# ML estimates (not calculations)

| Compound | Space group | Method | Universal anisotropy index |
|---|---|---|---|
| Sr6ZnGa4Cu | Pmm2, orthorhombic | ML-r2SCAN | 0.63 |